Estimated by a model fitted to DFT

With ML-r2SCAN+rVV10, we obtain for TmNiSb(110) covered by BaTiF₆(011̄2) a W_sep of 0.98 J/m2.
With ML-r2SCAN+rVV10, we obtain for Ta₄N₅(001) covered by Na(100) a W_sep of 0.91 J/m2.
With ML-r2SCAN+rVV10, we obtain for Fd-3m PrPt2(111) on P21/c MoO2(10-1) a W_sep of 2.99 J/m2.
With ML-r2SCAN+rVV10, we obtain for ZnSiAs₂(101) covered by InGaO₃(112̄0) a W_sep of 0.88 J/m2.
With ML-r2SCAN+rVV10, we obtain for Pm-3m FeRh(110) on Ia-3 Sc2O3(110) (remark: this method failed a lab check: work of separation) a W_sep of 1.53 J/m2.
Calculations on Ni₃Sn₄(001) covered by Ca(111) with ML-r2SCAN+rVV10 yield a W_sep of 1.87 J/m2.
Calculations on LaPb₃(110) covered by Nb₂Se₃(101̄) with ML-r2SCAN+rVV10 yield a W_sep of 1.03 J/m2.
Calculations on MgTiO₃(0001) covered by PrB₆(111) with ML-r2SCAN+rVV10 (remark: this method failed a lab check: work of separation) yield a W_sep of 0.84 J/m2.
With ML-r2SCAN+rVV10, we obtain for Au(111) covered by Co₂MnGa(100) a W_sep of 3.28 J/m2.
With ML-r2SCAN+rVV10, we obtain for SrMg₂N₂(0001) covered by cubic ZrO₂(111) a W_sep of 1.82 J/m2.
Calculations on Fd-3m HfMo2(100) on Pnma BiCuS2(001) with ML-r2SCAN+rVV10 (remark: this method failed a lab check: work of separation) yield a W_sep of 3.58 J/m2.
Calculations on BiGaO₃(001) covered by ZrSi(010) with ML-r2SCAN+rVV10 (remark: this method failed a lab check: work of separation) yield a W_sep of 1.16 J/m2.
With ML-r2SCAN+rVV10, we obtain for Ti(101̄0) covered by Ir(111) a W_sep of 6.17 J/m2.
With ML-r2SCAN+rVV10, we obtain for MgGeN₂(100) covered by SrCaSn(100) a W_sep of 1.53 J/m2.
With ML-r2SCAN+rVV10, we obtain for Nb₃Se₄(112̄0) covered by YbHg(100) a W_sep of 1.78 J/m2.
Calculations on V₃B₄(001) covered by Ti₂N(110) with ML-r2SCAN+rVV10 yield a W_sep of 5.2 J/m2.